Machine-learning estimates, not calculations

* wurtzite GaN, Sc_Ga substitutional defect with K on the Ga sublattice as its nearest neighbour: ML-HSE06 binding energy of the pair in charge state 0 0.18 eV
* zinc-blende SiGe [F-43m], Sn substituting for Si directly beside an interstitial Fe atom, an ordered alloy: ML-estimated HSE06 energy released by the reaction Sn_Si(0) + Fe_i(0) → Sn_Si–Fe_i(0) 0.04 eV
* cubic Sc2O3, complex of C at an O site and a Ge atom occupying a Sc site: ML-estimated HSE06 binding energy associated with C_O(0) + Ge_Sc(+1) → C_O–Ge_Sc(+1) 1.9 eV
* monoclinic ZrO2 [P21/c], nearest-neighbor pair of an extra, interstitial F atom and an As atom occupying an O site: surrogate HSE06 binding energy (positive if they attract) (As_O(-1) + F_i(-1) → As_O–F_i(-2)) 0.24 eV
* α-quartz SiO2, Zn_Si substitution next to interstitial O: estimated HSE06 binding energy (positive if they attract) (between neutral defects) 2.23 eV
* monoclinic HfO2, N_i interstitial beside an extra, interstitial N atom: ML-estimated HSE06 neutral-state association energy 1.87 eV
* crystalline InGaZnO4, with Ga and Zn ordered in rows, 1NN complex of Zr on the Zn sublattice with the O vacancy: ML-HSE06 complex binding energy for total charge +2 -0.16 eV
* rutile TiO2, empty Ti lattice site immediately neighbouring In substituting for Ti: estimated HSE06 binding energy for In_Ti(-1) + v_Ti(-4) → In_Ti–v_Ti(-5) -0.24 eV
* beta-Ga2O3 [C2/m], S on O's site next to interstitial Ni: ML-predicted HSE06 fixed-charge binding energy for S_O(+4) + Ni_i(+2) → S_O–Ni_i(+6) -1.93 eV
* bulk 2H-MoS2, nearest-neighbor pair of P in place of one Mo atom and a La_Mo substitution: surrogate HSE06 Fermi-level-dependent binding energy at mid-gap 0.35 eV
* cubic BN, nearest-neighbour configuration of substitutional Hf on the B site and P at a site normally held by B: ML-HSE06 binding energy of the pair in charge state +2 -0.04 eV
* 4H-SiC, substitutional Ge on the C sublattice next to Ta in place of one Si atom: ML-predicted HSE06 binding energy (attraction positive) for Ge_C(+1) + Ta_Si(+1) → Ge_C–Ta_Si(+2) 0.11 eV
* bixbyite In2O3, complex of O on the In site and substitutional Sn on the In sublattice: estimated HSE06 binding energy (positive if they attract) (O_In(-1) + Sn_In(+1) → O_In–Sn_In(0)) 0.68 eV
* zinc-blende GaP, nearest-neighbour configuration of an interstitial H atom and the Zr-on-Ga substitution: surrogate HSE06 binding energy associated with Zr_Ga(+1) + H_i(-1) → Zr_Ga–H_i(0) 1.17 eV
* In0.5Ga0.5As, with In and Ga in alternate (001) planes (the real alloy is mostly random), Sn_Ga-Y_Ga pair: ML-predicted HSE06 binding energy (positive if they attract) (Fermi level at mid-gap) -0.03 eV
* rock-salt MgO, first-neighbour pair formed by the Zn-on-Mg substitution and the Zn-on-Mg substitution: estimated HSE06 binding energy (positive if they attract) (Zn_Mg(+1) + Zn_Mg(+1) → Zn_Mg–Zn_Mg(+2)) -0.19 eV
* α-Al2O3, carbon on the oxygen site next to an extra, interstitial fluorine atom: estimated HSE06 binding energy of the complex formed via C_O(0) + F_i(-1) → C_O–F_i(-1) 1.23 eV
* rutile SnO2, Sb at a site normally held by Sn immediately neighbouring Ca at a site normally held by Sn: estimated HSE06 pair binding energy for a Fermi level at the valence band's top -0.05 eV
* zinc-blende AlAs, nearest-neighbour pair of an interstitial N atom and the Sr_Al substitutional defect: surrogate HSE06 pair binding energy for a Fermi level at the valence band's top 0.31 eV
* hexagonal La2O3, vacant lanthanum site next to a Co_i interstitial: ML-predicted HSE06 binding energy associated with v_La(-3) + Co_i(+3) → v_La–Co_i(0) 3.19 eV
* wurtzite AlN [P63mc], complex of a single As atom replacing N and substitutional Sr on the Al site at nearest-neighbour separation: ML-HSE06 charge-neutral pair binding energy 1.01 eV
* diamond cubic Si, Mn interstitial and one Se atom in place of a host Si atom on neighbouring sites: ML-estimated HSE06 defect-pair binding energy for Se_Si(0) + Mn_i(+1) → Se_Si–Mn_i(+1) 1.14 eV
* zinc-blende InP [F-43m], 1NN complex of the Zn-on-In substitution with a single Cu interstitial: ML-predicted HSE06 neutral-state association energy 1.86 eV
* cubic GaAs, 1NN complex of O at a site normally held by As with Sr at a site normally held by Ga: ML-HSE06 complex binding energy, O_As(-1) + Sr_Ga(-1) → O_As–Sr_Ga(-2) 1.14 eV